Machine-learning estimates, not calculations

| Formula | Symmetry | Case | Functional | Remark | Result |
|---|---|---|---|---|---|
| alpha-quartz SiO2 | P3221 | Sb on Si's site next to interstitial Na | estimated HSE06 | shallow levels aren't counted | transition level ε(0/+) measured from the VBM 3.45 eV |
| beta-Si3N4 | P63/m | Si on N's site next to interstitial Cr | ML-estimated HSE06 | shallow levels aren't counted | transition level ε(+/2+) measured from the VBM 2.03 eV |
| 4H-SiC | P6₃mc | defect pair of an As-on-Si substitution and interstitial Na (As_Si–Naᵢ) | ML-estimated HSE06 | shallow levels aren't counted | transition level ε(0/2+) measured from the VBM 2.74 eV |
| monoclinic ZrO₂ | - | defect pair of a Ga-on-Zr substitution and a Re-on-Zr substitution (Ga_Zr–Re_Zr) | ML-estimated HSE06 | shallow levels aren't counted | transition level ε(3−/2−) measured from the VBM 4.96 eV |
| cubic Y₂O₃ | Ia3̄ | defect pair of an As-on-Y substitution and an O vacancy (As_Y–V_O) | estimated HSE06 | shallow levels aren't counted | transition level ε(4−/3−) measured from the VBM 5.56 eV |
| rutile TiO₂ | - | defect pair of a C-on-Ti substitution and a Sn-on-Ti substitution (C_Ti–Sn_Ti) | ML-estimated HSE06 | shallow levels aren't counted | transition level ε(0/+) measured from the VBM 0.48 eV |
| beta-Ga₂O₃ | C2/m | defect pair of an As-on-O substitution and a Mo-on-Ga substitution (As_O–Mo_Ga) | surrogate HSE06 | shallow levels aren't counted | transition level ε(6+/7+) measured from the VBM 0.39 eV |
| ZnGaInO₄ | P2/m | defect pair of a Ga vacancy and interstitial Na (V_Ga–Naᵢ), ordered alloy structure | estimated HSE06 | shallow levels aren't counted | transition level ε(2−/−) measured from the VBM 1.09 eV |